1. orthorhombic Th$_2$BiAu$_5$N$_3$ [Pma2, no. 28]: ML-DFT (r2SCAN) E$_f$ -0.77 eV atom⁻¹